Properties predicted by machine learning for real and hypothetical materials (not calculations):

When a (112̄0)-oriented surface of Mg₆Gd₂Si₃ (P6/mmm) is calculated with ML-DFT (r2SCAN), the r2SCAN-calculated hydrogen adsorption energy ΔE_H is -0.79 eV.